Estimates from a network trained on simulations for real and hypothetical materials (not calculations):

trigonal Ca3Sc3TaSi2O14 [P321, no. 150] was studied in ML-DD-r²SCANH with spin-orbit coupling, where its minimum direct energy gap less the fundamental gap with the dielectric-dependent hybrid DD-r²SCANH equals 0.03 eV.